Surrogate-model predictions

Interstitial Li with La substituting for Ga as its nearest neighbour in cubic GaAs was studied in estimated HSE06, where its binding energy when E_F lies at the conduction band's bottom equals 0.16 eV. O in place of one P atom next to a Be atom at an interstitial site in zinc-blende InP was studied in ML-predicted HSE06, where its charge-neutral pair binding energy equals 1.33 eV. Within surrogate HSE06, a nearest-neighbor pair of Sr at a Hf site and a Cu_Hf substitution in Hf0.5Zr0.5O2 in hafnia's polar orthorhombic form, with Hf and Zr in alternate (001) planes is found to have a binding energy (positive if they attract) (Cu_Hf(-3) + Sr_Hf(-2) → Cu_Hf–Sr_Hf(-5)) of -0.55 eV. A complex of B on the C site and Be substituting for Si in 3C-SiC was studied in surrogate HSE06, where its fixed-charge binding energy for B_C(-1) + Be_Si(-1) → B_C–Be_Si(-2) equals 0.21 eV. The Mn_Ga substitutional defect and the S_N substitutional defect side by side in wurtzite GaN (P63mc) was studied in ML-HSE06 (remark: shallow levels aren't counted), where its +1/0 ionization level above the VBM equals 1.22 eV. Within surrogate HSE06, a nearest-neighbor pair of W replacing a Zr atom and C in place of one O atom in monoclinic ZrO2 is found to have a charge-neutral pair binding energy of 3.4 eV. Ba on Mo's site next to Nb on Mo's site in bulk 2H-MoS2 was studied in surrogate HSE06 (remark: shallow levels aren't counted), where its 0/-1 ionization level above the VBM equals 0.24 eV. Within surrogate HSE06, N on the O sublattice and a single Fe atom replacing Al on neighbouring sites in α-Al2O3 (R-3c) is found to have a binding energy (positive if they attract) (Fermi level at the conduction band's bottom) of -1.04 eV. F on O's site next to interstitial Fe in monoclinic Ga2O3 was studied in ML-predicted HSE06, where its binding energy with pair and constituents neutral equals 0.15 eV. Within ML-estimated HSE06, B on Si's site next to Li on Si's site in α-quartz SiO2 (remark: shallow levels aren't counted) is found to have a +1/0 ionization level above the VBM of 1.17 eV. The 1NN complex of Ga on the Zn sublattice with Be occupying one Zn site in zinc-blende ZnTe was studied in surrogate HSE06, where its fixed-charge binding energy (q = +1) equals 0.11 eV. A Ca_Si substitution beside Al substituting for Si in Si2N2O (Cmc21) was studied in estimated HSE06 (remark: shallow levels aren't counted), where its +1/0 thermodynamic level below the CBM equals 6.02 eV. Ag on Zn's site next to Mg on Zn's site in sphalerite (ZnS) was studied in ML-HSE06, where its energy released by the reaction Ag_Zn(-1) + Mg_Zn(0) → Ag_Zn–Mg_Zn(-1) equals 0.06 eV. Ca on Zn's site next to In on Zn's site in zinc-blende ZnSe was studied in ML-predicted HSE06, where its binding energy of the neutral pair equals 0.04 eV. Substitutional Ti on the Al site with a single As atom replacing N as its nearest neighbour in wurtzite AlN was studied in surrogate HSE06 (remark: shallow levels aren't counted), where its ε(+2/+1) above the valence band maximum equals 0.54 eV. Within ML-predicted r2SCAN, vacancy-mediated N diffusion in AlAs (F-43m) (zinc-blende, on As's site, paired with a vacancy of As, charge -2) is found to have a migration energy of 2.6 eV.